Machine-learning estimates, not calculations

silicon, B_Si substitution next to S on the Si site by ML-HSE06 (remark: shallow levels aren't counted) → position of the +1/0 level above the VBM 0.84 eV
corundum (Al2O3), extra Na atom between lattice sites immediately neighbouring a single C atom replacing O by ML-HSE06 → binding energy for all-neutral constituents 5.23 eV
monoclinic HfO2, W_Hf-Na_i complex by estimated HSE06 → energy lowering upon pairing, W_Hf(-3) + Na_i(0) → W_Hf–Na_i(-3) 1.2 eV
ZrO2, 0 state of Ar atom at an interstitial site, tetragonal by estimated r2SCAN → migration barrier 1.29 eV
3C-SiC, nearest-neighbour pair of Fe substituting for C and Nb on the C sublattice by estimated HSE06 → complex binding energy with E_F at mid-gap 0.31 eV
HfZrO4 [Pc], Al_Zr-Na_Hf pair, an ordered alloy by surrogate HSE06 → energy lowering upon pairing, Al_Zr(-1) + Na_Hf(-1) → Al_Zr–Na_Hf(-2) 0.83 eV
wurtzite GaN [P63mc], La_Ga-O_i pair by ML-estimated HSE06 (remark: shallow levels aren't counted) → transition level above valence band (+2/+1) 0.1 eV
monoclinic Ga2O3, complex of one Hf atom in place of a host Ga atom and Mo at a site normally held by Ga at nearest-neighbour separation by estimated HSE06 (remark: shallow levels aren't counted) → position of the +3/+2 level above the VBM 1.69 eV
zinc-blende ZnTe, nearest-neighbor pair of interstitial sodium and substitutional sodium on the zinc sublattice by ML-estimated HSE06 → energy gain upon Na_Zn(-1) + Na_i(+1) → Na_Zn–Na_i(0) 0.55 eV
wurtzite AlN, O on N's site next to Sn on Al's site by surrogate HSE06 (remark: shallow levels aren't counted) → location of ε(0/-2) above the valence band edge 5.26 eV
rhombohedral LaAlO3 [R-3c], B_La-Li_i complex by estimated HSE06 (remark: shallow levels aren't counted) → transition level above valence band (-1/-2) 4.96 eV
zinc-blende AlAs, Si on Al's site next to Ti on Al's site by ML-estimated HSE06 → defect-pair binding energy for Si_Al(+1) + Ti_Al(0) → Si_Al–Ti_Al(+1) 0.07 eV
cuprite red copper oxide, vanadium at an interstitial site adjacent to C at the Cu position by estimated hybrid DFT (HSE06) (remark: shallow levels aren't counted) → transition level below conduction band (+1/0) 0.63 eV
α-quartz SiO2 [P3221], Hf on Si's site next to Nb on Si's site by ML-HSE06 → pair binding energy at total charge -1 0.64 eV
YF3 [Pnma], S hopping via vacancies, orthorhombic, on F's site, paired with a vacancy of F, charge 0 by ML-estimated HSE06 → migration barrier 0.92 eV
alpha-Ge, complex of rhenium replacing a germanium atom and sulfur on the germanium site by ML-predicted HSE06 (remark: shallow levels aren't counted) → ε(+3/+1) measured down from the conduction band edge 0.67 eV